# Approximate values from a learned model (not first-principles results)

formula & symmetry & method & remark & r2SCAN gap with the coupling [eV] \\
\hline
triclinic C$_{24}$Li$_{32}$N$_{2}$O$_{4}$ & P$\bar{1}$ & ML-r2SCAN + spin-orbit coupling & - & 0.86 \\
LaBrClF & R3m & ML-r2SCAN + spin-orbit coupling & - & 4.16 \\
rhombohedral Ca$_{3}$GeHf$_{2}$La$_{4}$O$_{18}$Y$_{2}$ & R$\bar{3}$ & ML-r2SCAN + spin-orbit coupling & - & 4.71 \\
monoclinic IO$_{2}$ & P2$_{1}$/c & ML-r2SCAN + spin-orbit coupling & - & 1.87 \\
triclinic Ge$_{13}$H$_{11}$HgNO$_{7}$ & P$\bar{1}$ & ML-r2SCAN + spin-orbit coupling & - & 2.12 \\
orthorhombic CaIn$_{2}$S$_{4}$ & Imma & ML-r2SCAN + spin-orbit coupling & - & 0.93 \\
orthorhombic AgF$_{11}$Ta$_{2}$ & Ibam & ML-r2SCAN + spin-orbit coupling & - & 3.13 \\
Li6ZrO5 & I4mm & ML-r2SCAN + spin-orbit coupling & - & 4.55 \\
monoclinic C$_{12}$H$_{12}$V$_{2}$O$_{4}$S$_{2}$ & P2/m & ML-r2SCAN + spin-orbit coupling & - & 1.75 \\
monoclinic Br$_{4}$ClInK$_{4}$ & Pm & ML-r2SCAN + spin-orbit coupling & - & 3.17 \\
trigonal BaIInO$_{6}$ & P312 & ML-r2SCAN + spin-orbit coupling & - & 2.96 \\
orthorhombic CsPrTe$_{3}$Zn & Cmcm & ML-r2SCAN + spin-orbit coupling & 4f levels left out & 1.48 \\
Y3AsS6 & P21/m & ML-r2SCAN + spin-orbit coupling & - & 1.75 \\
triclinic MgO$_{8}$Sn$_{3}$ & P$\bar{1}$ & ML-r2SCAN + spin-orbit coupling & - & 1.98 \\
Rb5InBr6 & C2/m & ML-r2SCAN + spin-orbit coupling & - & 3.86 \\
LuGdO3 & Pnma & ML-r2SCAN + spin-orbit coupling & - & 4.46 \\